ML-r2SCAN with HSE06 band edges predicts that Fr on the Se site in orthorhombic Fr₂ZrSe₃ [Cmcm, orthorhombic] (remark: further charges may be stable) has an ε(0/-) − E_v of 2.20 eV.